Estimates, from a fitted model

ML-estimated heat conductivity [W/mK]
MgO0.75Te0.25 (P63mc) 5.4
BaGa2Se6Si 0.65
AgNaSe 0.78
cubic Si0.1As0.9 (Im-3m) 4.66
tetragonal AsCuOSe (P4/nmm) 1.36
Pb0.88Sr0.12Se 0.92
CaMgO6Ti2 2.90
FeMgSb 7.8
SrHfSb 7.5
AgGaTeO 1.98
Cl6Mo 1.47
orthorhombic CeTe5 (Cmcm) 8.8
tetragonal AgAsZn (P4/nmm) 2.13
cubic Gd2.96Pb0.04Fe5O12 (Ia-3d) 4.67
PS3Tl3 0.451
F24Li6PbSi3Sr 1.56
ordered Ga0.5Al0.5H3 5.3
Y3GaCoSe7 1.13
Tb5CrSe9 0.89
CuCo0.34Sn1.66S4 1.13
HgSbSe3 0.55
Zr0.96Hf0.04Te5 5.8
Rh2Te4V 1.64
As4Mg5Sr 4.19